Compound	Symmetry	System	Method	Formation energy E$_{f}$ [eV]
CrSbO	P2$_{1}$3	neutral Sb vacancy, in the antimony-rich limit	ML-r2SCAN meta-GGA	1.24